Properties predicted by machine learning for possibly hypothetical materials.

1. NbAg2Se2S [Imm2]: ML-r2SCAN A^U 2.9
2. La2Mn4CuSi3 [P-4m2]: ML-r2SCAN A^U 0.234